Q: What does ML-r2SCAN+rVV10 give for C2/c Ta₆S (10-1) grown on Fm-3m ZrO₂ (111) (remark: this method failed a lab check)?
A: The work of separation is 1.99 J/m².

Q: What does ML-r2SCAN+rVV10 give for Pmn21 WTe2(001) on Pnma HfSi(001), fit 2 (remark: this method failed a lab check)?
A: The work of separation is 0.85 J/m².

Task: estimate the ML-r2SCAN+rVV10 result for Pmn2₁ Ag₃PSe₄ (110) grown on R-3c Ga₂O₃ (0001) (remark: this method failed a lab check).
Answer: work of separation 0.56 J/m²

Q: What does ML-r2SCAN+rVV10 give for P6₃/mmc Ti (0001) grown on Fm-3m Co (110), coincidence cell 4 (remark: this method failed a lab check)?
A: The work of separation is 5.16 J/m².

Q: What does ML-r2SCAN+rVV10 give for P42/mmc PtS(101) on Pmc21 InGaN2(100) [wurtzite (11-20)] (remark: this method failed a lab check)?
A: The work of separation is 1.56 J/m².

Q: What does ML-r2SCAN+rVV10 give for P-3m1 MgCl₂ (0001) grown on P4/mmm SrNb₄O₆ (001) (remark: this method failed a lab check)?
A: The work of separation is 0.38 J/m².

Q: What does ML-r2SCAN+rVV10 give for Fm-3m KBr(100) on Ia-3 In2O3(110) (remark: this method failed a lab check)?
A: The work of separation is 0.58 J/m².

Task: estimate the ML-r2SCAN+rVV10 result for I4/mmm K₂MgH₄ (001) grown on F-43m BN (110) (remark: this method failed a lab check).
Answer: work of separation 0.32 J/m²

Q: What does ML-r2SCAN+rVV10 give for R-3m KPrO₂ (10-14) grown on P6₃/mmc CuScO₂ (11-20) (remark: this method failed a lab check)?
A: The work of separation is 1.26 J/m².

Task: estimate the ML-r2SCAN+rVV10 result for Pnma BeAl₂O₄ (100) grown on R-3m Cs₂O (0001) (remark: this method failed a lab check).
Answer: work of separation 1.02 J/m²

Task: estimate the ML-r2SCAN+rVV10 result for Fm-3m NdS (100) grown on P2₁/c Pt₅Se₄ (001) (remark: this method failed a lab check).
Answer: work of separation 1.72 J/m²

Q: What does ML-r2SCAN+rVV10 give for P2₁3 PtAl (110) grown on P6₃/mmc WS₂ (0001), coincidence cell 2 (remark: this method failed a lab check)?
A: The work of separation is 0.71 J/m².